# Properties predicted by machine learning for known or invented materials

Bi2 O11 Te4 (space group P2, #3) was studied in ML-r2SCAN shifted to the HSE06 gap, where its Abbe number (ν_d) equals 20.6.